Output of a DFT surrogate for materials that may not exist.

With ML-r²SCAN+rVV10, we obtain for C4H12N6NiS2 (space group P-1) an electron band mass of 9 m₀.
Calculations on Ag2WO4 (space group Fd-3m) with ML-r²SCAN+U yield an electron band mass of 0.5 m₀.
Calculations on C13H12BrNO3S (space group P-1) with ML-r²SCAN+rVV10 yield an electron band mass of 8 m₀.
Calculations on SrCa3Si8O20 (space group Pnma) with ML-r2SCAN yield an electron band mass of 0.5 m₀.
With ML-r²SCAN+U, we obtain for Sr2YAlCr2O7 (space group Ima2) an electron band mass of 0.8 m₀.
With ML-r²SCAN+rVV10, we obtain for NaAgZnSe2 (space group Cmme) an electron band mass of 0.26 m₀.
Calculations on RbCl3 (space group Pnma) with ML-r²SCAN+rVV10 yield an electron band mass of 8 m₀.
Calculations on C4H4ILiO5 (space group C2/c) with ML-r²SCAN+rVV10 yield an electron band mass of 5 m₀.
With ML-r²SCAN+U, we obtain for C4H6NiO6 (space group P21/c) an electron band mass of 12 m₀.
With ML-HSE06 + SOC, we obtain for BaCdBi2Sb4Se12 (space group F-43m) an electron band mass of 0.25 m₀.
Calculations on FeHfMoO6 (space group P42nm) with ML-r²SCAN+U yield an electron band mass of 3 m₀.
Calculations on TlAgUS3 (space group P21/m) with ML-r2SCAN yield an electron band mass of 6 m₀.
Calculations on Ba3Nb3GeBr5O10 (space group P-1) with ML-r2SCAN yield an electron band mass of 2.2 m₀.
With ML-r2SCAN, we obtain for CaLaRuF8 (space group Ama2) an electron band mass of 24 m₀.
With ML-r²SCAN+rVV10, we obtain for CsPrBeTe3 (space group Cmcm) an electron band mass of 0.6 m₀.
With ML-r²SCAN+rVV10, we obtain for Rb13Zr2Nb3Po3Se15 (space group Fmm2) an electron band mass of 2.3 m₀.
With ML-r²SCAN+rVV10, we obtain for Cd(BrO3)2 (space group P212121) an electron band mass of 2.3 m₀.
With ML-r2SCAN, we obtain for Ra2LaTaO6 (space group C2/m) an electron band mass of 0.7 m₀.
Calculations on Ca2SrWO6 (space group R-3) with ML-r2SCAN yield an electron band mass of 1.4 m₀.
Calculations on Dy3InGa3BiS12 (space group C2221) with ML-r²SCAN+rVV10 yield an electron band mass of 1.0 m₀.
Calculations on KMgAsO4 (space group P21/c) with ML-r2SCAN yield an electron band mass of 0.5 m₀.
With ML-r²SCAN+rVV10, we obtain for Cs3Ca4Tl2Ag3Br20 (space group Cmc21) an electron band mass of 0.6 m₀.
Calculations on Ba7SrMg8Zr8Te32 (space group R3) with ML-r²SCAN+rVV10 yield an electron band mass of 1.5 m₀.
Calculations on InAs5S8 (space group P4/mnc) with ML-r²SCAN+rVV10 yield an electron band mass of 0.7 m₀.